Every entry in this file is a machine-learned estimate of what the listed functional would return, not a calculated or measured result. Some random noise has been added.

In surrogate HSE06, the complex binding energy (sum of the two neutral formation energies minus that of the neutral pair) associated with the B_Ga substitutional defect paired with interstitial W at nearest-neighbour distance in crystalline InGaZnO4, with Ga and Zn ordered in rows is 2.0 eV.
Entry for the In(101)/MgF2(110) (rutile structure) interface with Mg at a coverage of 0.55 ML (remark: this method failed a lab check: a work of adhesion's change between two substrates): surrogate r2SCAN+rVV10 relaxed film-substrate work of separation = 0.62 J/m².
Q: What is the surrogate r2SCAN bulk-to-interface segregation energy for Co at an interstitial site where Zr5Ge3 meets SiGe(110) (remark: an idealized interface)? A: about -1.79 eV.
Surrogate HSE06 predicts the total binding energy (energy released on assembling the neutral cluster from isolated neutral defects) for the dopant-decorated vacancy CMg3V in silicon to be 4.45 eV.
The surrogate r2SCAN data give the energy of segregation (dopant at the optimal interface site minus dopant in the semiconductor) for the Cr/Si(111) interface with one Sb atom in place of a host Si atom (remark: an idealized interface) as -0.8 eV.
The value we adopt for the surrogate r2SCAN dopant segregation energy (positive if the dopant prefers the semiconductor interior to every interface site) of one P atom in place of a host Ge atom at an interface site in the TiCu2Al/Ge(111) stack (remark: an idealized interface) is -1.3 eV.
With the surrogate HSE06 functional, the binding energy (separated minus paired, all defects neutral) for Zr at a site normally held by Ge and As on the Ge sublattice on neighbouring sites in SiGe works out to about 0.6 eV.
System: a single B interstitial at the Si(001) face beneath a layer of Cd (hcp) (remark: an idealized interface); functional: surrogate r2SCAN; best-site segregation energy (interface minus semiconductor interior): -2.0 eV.
Surrogate HSE06 predicts the pair binding strength (energy by which the neutral pair lies below its separate neutral constituents) for the Si_S substitutional defect directly beside the Nb interstitial in MoS2 (P63/mmc) to be 2.44 eV.
Entry for the 1NN complex of a vacant Be site with Nb at a site normally held by Be in BeO: surrogate HSE06 defect binding energy (pair and separate parts all uncharged, positive means bound) = about 8.75 eV.
Our surrogate HSE06 estimate of the incremental binding energy (separate cluster and interstitial minus the combined complex, all neutral) for the S interstitial added to a vacancy with three Si on neighbouring lattice sites in Ge (Fd-3m) is 3.33 eV.
Going by surrogate HSE06, the pair stabilization energy (energy saved by combining two neutral defects into a neutral complex) for the Cr interstitial and La on a host lattice site in adjacent positions in the Ge lattice should be 2.1 eV.
Next is interstitial Ag where TiGe2 meets Ge(111) (remark: an idealized interface), where surrogate r2SCAN puts the dopant segregation energy (best interface site relative to the semiconductor interior, negative if the interface is preferred) at about -1.4 eV.
